Approximate values from a learned model for known or invented materials:

ML-r²SCAN+rVV10 predicts that amorphous B2O3–SiO2–CaO (52.7 mol% B2O3, 26 mol% SiO2, 21.4 mol% CaO) (remark: a learned potential made the glass) has a density of 2.23 g/cm3.
ML-RPBE gives the (10-10) Zr6CoNi2As2P surface (P-62m) a RPBE ΔE_ads(*H) of -0.92 eV.
ML-r²SCAN+rVV10 predicts that amorphous Ag26Te74 (remark: a learned potential made the glass) has a formation energy of 0.06 eV/atom.
ML-r²SCAN with HSE06 band edges gives the F vacancy (V_F) in BaGeF6 (Fm-3m) (remark: further charges may be stable) a (+/0) donor level above the valence band of 5.38 eV.
ML-r²SCAN+rVV10 predicts that amorphous Sn37Ge28Te35 (at.%) (remark: a learned potential made the glass) has a density of 5.82 g/cm3.
ML-r²SCAN predicts that RbHfSc3Cr2O13 (I-4) has a high-frequency dielectric constant ε∞ (r2SCAN) of 4.45.
ML-r²SCAN with HSE06's shift gives amorphous Se80Sb20 (remark: a learned potential made the glass; this method failed a lab check) a predicted optical gap E_opt from Tauc extrapolation of 1.23 eV.
ML-HSE06 gives SnGe4Si3 (I-42m) a predicted E_gap of 0.92 eV.